crystal & symmetry & system & functional & remark & result \\
\hline
SnRhSb (112) surface & P21/c, No. 14 & - & ML-DFT-r2SCAN & - & surface formation energy 0.91 J m-2 \\
Mn & P63/mmc & dilute V solute & ML-DFT-r2SCAN & - & solution energy referenced to the solute's elemental chemical potential -0.26 eV \\
RbSeH & P21/m, No. 11 & - & ML-r2SCAN+rVV10 & - & effective mass of holes 1.55 m0 \\
melt-quenched amorphous Si–Ta–Ti–O (23.3 at.% Si, 6.1 at.% Ta, 2.9 at.% Ti and 67.7 at.% O) & - & - & ML-r2SCAN+rVV10 & a learned potential made the glass & E 66 GPa \\
Ag(110) on a BeSiN2(100) substrate & - & - & ML-r2SCAN+rVV10 & this method failed a lab check & work of separation W_sep 1.41 J m-2 \\
GaScFr2Cl6 & R-3, No. 148 & - & ML-DFT-HSE06 & - & predicted band-gap energy 3.78 eV \\
W(N3)6 (tungsten hexaazide) & P-3, No. 147 & (10-10) face & ML-DFT-r2SCAN & - & ionization energy 7.18 eV \\
CdZn5C6N12 & Cc, No. 9 & at 300 K & ML-r2SCAN+rVV10 & - & κ_L (isotopically pure) 2.44 W/(m K) \\
MoBa2P4SO16 & P-1, No. 2 & - & ML-r2SCAN+U & - & effective mass of electrons 22.2 m0 \\
BiAlMg6 (001) surface & Amm2, No. 38 & - & ML-RPBE & - & RPBE-calculated oxygen adsorption energy ΔE_O* -1.63 eV \\
ScLuO3 & Pnma & O vacancy & ML-r2SCAN with HSE06 band edges & further charges may be stable & trap level E_t − E_v (1+/0) 3.98 eV \\
ZnAgZr & I4mm, No. 107 & - & ML-DFT-PBEsol & - & resistivity ρ at 300 K 24.2 μΩ cm \\
Os5Sc2B4 & Pbam, No. 55 & - & ML-DFT-r2SCAN & - & shear modulus 164 GPa \\
Ru(Sn) alloy at 450 K & - & - & ML-DFT-r2SCAN & - & ΔG_seg (bulk → GB) -0.71 eV \\
Co2AuSb & Immm & - & ML-DFT-r2SCAN & - & predicted band-gap energy 0.00 eV \\
CaNa2Ge2S6 & Cc, No. 9 & - & ML-DFT-r2SCAN & without LO-TO splitting & maximum zone-center phonon frequency (no LO-TO splitting) 427 cm^-1 \\
ordered Si0.5Sn0.5Ni3 (001) surface & P4/nmm, No. 129 & - & an ML model of the study of adsorption in HSE06+D4 (starting from r2SCAN's structures) & - & energy change on hydrogen adsorption using the HSE06 hybrid functional with Grimme's D4 dispersion -0.88 eV \\
CsNiBr3 & P63/mmc & - & ML-r2SCAN+U+rVV10 & - & effective mass of electrons 8.7 m0 \\
TlGeAsO6 & P312, No. 149 & germanium vacancy migration, ion charge: 2, path: the easiest & ML-r2SCAN on a learned potential's paths & - & E_m 2.37 eV \\
Hf5Se (010) surface & C2/m, No. 12 & - & ML-DFT-r2SCAN & - & workfunction 3.81 eV \\
melt-quenched amorphous Si–Y–Ti–O (16.5 at.% Si, 14.7 at.% Y, 4.7 at.% Ti and 64.2 at.% O) & - & - & ML-DFT-r2SCAN & a learned potential made the glass & formation energy E_f -3.32 eV atom⁻¹ \\
MnSO4 (manganous sulfate) & Cmcm, No. 63 & at 300 K & ML-r2SCAN+U & - & κ_L (isotopically pure) 3.9 W/(m K) \\
Y & P63/mmc & dilute Cr solute & ML-DFT-r2SCAN & - & solution energy referenced to the solute's elemental chemical potential 0.89 eV \\
LiAuF4 (lithium tetrafluoroaurate) & I4/mcm, No. 140 & vacant gold site (Va(Au)) & ML-r2SCAN with HSE06 band edges & further charges may be stable & trap level E_t − E_v (0/1−) 2.36 eV \\